ZnCuVF (space group #129)
functional: ML-r²SCAN
energy of cohesion: 3.7 eV atom⁻¹

Ba2TiIrO6 (space group C2/m)
functional: ML-r²SCAN
ρλ along the worst axis: 72 ×10⁻¹⁶ Ω m²

SrCu2As2 (space group #139)
functional: ML-r²SCAN
product of bulk resistivity and mean free path (ρ0λ) along the optimal axis: 17 ×10⁻¹⁶ Ω m²

NbMnRuFe (space group #216)
functional: ML-r²SCAN
electron spin polarisation at εF: 22 %